Rough figures, taken from calculations and perturbed at random.

Modelling the magnesium–nitrogen complex (MgB–NB) in h-BN (P63/mmc) with approximate r2SCAN meta-GGA, one finds that the charge-state transition level (0/-) referenced to the VBM is 3.23 eV.
Within approximate r2SCAN meta-GGA, the E_seg (from bulk Ge) for Al in place of Ge at the interface of GaAs on Ge(001) (1.55×10¹⁴ per cm²) comes to about -0.66 eV.
Next is Sn in place of Al or Ga at the interface of AlAs on GaAs(001) (1.56×10¹⁴ per cm²), where approximate HSE06 hybrid DFT puts the interface segregation energy with respect to a bulk-like site in AlAs at 0.0 eV.
Property: ideal work of separation with unrelaxed surfaces; system: an Ag electrode on a-Al2O3 (remark: a learned potential made the glass); approximate r2SCAN meta-GGA value: 0.68 J/m2.
For reference, the approximate HSE06 hybrid DFT charge-state transition level (2-/3-) referenced to the VBM for the phosphorus–vacancy complex (PTe–VZn) in cubic ZnTe (F-43m) (remark: P_Te–v_Zn can rearrange into a lower defect) is about 1.9 eV.
Turning to As in place of Ge or Si at the interface of Si0.5Ge0.5 on Ge(001) (1.55×10¹⁴ per cm²) (remark: the alloy is an ordered stand-in), the approximate r2SCAN meta-GGA impurity energy on the Ge sublattice in the first atomic plane of Si0.5Ge0.5, referenced to the principal interfacial site amounts to -0.02 eV.
The approximate PBE0 result for the charge-state transition level (0/-) referenced to the VBM of a lanthanum–oxygen divacancy (VLa–VO) in rhombohedral LaAlO3 is about 1.4 eV.
The value we adopt for the approximate HSE06 hybrid DFT charge-state transition level (2+/2-) referenced to the VBM of the carbon–titanium complex (CO–TiHf) in orthorhombic HfO2 (Pca21) is about 3.40 eV.
With the approximate r2SCAN meta-GGA functional, the 3D migration barrier for interstitial cobalt diffusion in bixbyite Sc2O3 (q=+3) (remark: r2SCAN's barrier changed by -0.30 eV from the smaller supercell to the larger, so it may not be converged in the cell's size; At the highest saddle the closed shell isn't the lowest electronic state; If the spin changes on the way, to 2 unpaired electrons, the barrier in r2SCAN in the smaller cell could be as low as 2.16 eV; If the spin changes on the way, to 4 unpaired electrons, the barrier in r2SCAN could be as low as 2.07 eV; If the spin changes on the way, to 4 unpaired electrons, the barrier in HSE06 could be as low as 1.94 eV) works out to about 3.50 eV.
We consider a ScAl3(111)/MoSe2(0001) stack (remark: this method failed a lab check: work of separation), for which the approximate r²SCAN+rVV10 interfacial work of separation is 0.10 J/m2.
The approximate HSE06 hybrid DFT data give the binding energy ((Al(Ga)–Ca(Ga)) (q = 0) formed from Al(Ga) (q = 0) + Ca(Ga) (q = 0), isolated defects minus complex) for Al on Ga's site next to Ca on Ga's site in beta-Ga2O3 (C2/m) as -0.01 eV.
Property: VBO (β-Al1.5In0.25Ga0.25O3 − β-Al1.25Ga0.75O3); system: the interface of β-Al1.5In0.25Ga0.25O3 with β-(Al0.625Ga0.375)2O3 on β-Ga2O3(010) (remark: this method failed a lab check: barrier for holes); approximate dielectric-dependent hybrid + SOC value: about -0.01 eV.
The n-type barrier height obtained with approximate r²SCAN+rVV10 with HSE06 band edges for a LaMg2(100)/Ca4As2O(001) Schottky contact (remark: this method failed a lab check: a barrier's change between two metals on one substrate) is about 0.54 eV.
The approximate r²SCAN (VASP, relaxed) prediction for the electron injection barrier shift of Al for Si in plane 3 (site 4, with 1 Ti and 4 Si as neighbours) at a contact of amorphous Ti0.50Si0.50 on Si, sample 1 is 0.38 eV.
When the interface of AlAsSb (50% Sb) with InP on InP(001) is treated with approximate HSE06 + SOC, the CBO (InP − AlAs0.5Sb0.5) is -0.61 eV.
